Machine-learning estimates, not calculations

We ran ML-HSE06 on Mo on Zr's site next to interstitial H in monoclinic ZrO2 (remark: shallow levels aren't counted) and found that its transition level above valence band (-2/-3) is 5.21 eV.

We ran ML-HSE06 on Li at an interstitial site with substitutional Si on the C site as its nearest neighbour in 4H-SiC (remark: shallow levels aren't counted) and found that its +1/-1 level, VBM-referenced is 3.02 eV.

We ran ML-predicted HSE06 on a nearest-neighbor pair of a Ni_i interstitial and a Pd atom occupying a Si site in c-Si (remark: shallow levels aren't counted) and found that its +1/0 ionization level above the VBM is 0.27 eV.

When Be on Hf's site next to Ta on Hf's site in ferroelectric orthorhombic HfO2 is calculated with ML-predicted HSE06 (remark: shallow levels aren't counted), the thermodynamic charge transition level (-3/-5) from the valence band is 5.53 eV.

We ran ML-estimated HSE06 on Mg on Si's site next to interstitial Cu in HfSiO4 (I41/amd) (remark: shallow levels aren't counted) and found that its position of the +2/+1 level above the VBM is 0.57 eV.

We ran estimated HSE06 on C occupying one O site with Sc on the Ga sublattice as its nearest neighbour in β-Ga2O3 (remark: shallow levels aren't counted) and found that its ε(+4/+3) above the valence band maximum is 2.07 eV.

We ran ML-estimated HSE06 on the Ag_Zr-Re_Hf pair in Hf0.5Zr0.5O2 in hafnia's polar orthorhombic form, with Hf and Zr in alternate (001) planes (remark: shallow levels aren't counted) and found that its E(-2/-3) − E_VBM is 4.18 eV.

We ran estimated HSE06 on the Ca_Al substitutional defect next to the As_N substitutional defect in wurtzite AlN (P63mc) (remark: shallow levels aren't counted) and found that its ε(+2/+1) − E_V is 1.21 eV.

We ran ML-predicted HSE06 on an interstitial beryllium atom next to an interstitial vanadium atom in α-quartz SiO$_2$ (remark: shallow levels aren't counted) and found that its transition level above valence band (+4/+3) is 2.29 eV.

When the Sb-on-Sn substitution next to the Cl interstitial in rutile SnO2 is calculated with ML-HSE06 (remark: shallow levels aren't counted), the energy of the +1/0 transition above the valence band top is 2.84 eV.

We ran ML-predicted HSE06 on a complex of a C_Si substitution and P in place of one Si atom in orthorhombic Si2N2O (remark: shallow levels aren't counted) and found that its transition level above valence band (+1/-1) is 4.2 eV.

When Ag occupying one Ga site next to N on the O sublattice in crystalline InGaZnO4, with Ga and Zn ordered in rows is calculated with surrogate HSE06 (remark: shallow levels aren't counted), the +3/+2 level relative to the VBM is 1.18 eV.